Q: What does ML-r2SCAN meta-GGA give for O5Se2TeZn8 in P1?
A: The electronic dielectric permittivity εel (r2SCAN meta-GGA) is 5.8.

Q: What does ML-r2SCAN meta-GGA give for C12H17Cl2NO4 in P-1?
A: The high-frequency dielectric constant is 2.7.